Values estimated by a neural network for real and hypothetical materials (not first-principles results)

[ML-r2SCAN] barium yttrium oxide (Pnma), neutral V_{O} center, O-rich: unrelaxed formation energy = 7.2 eV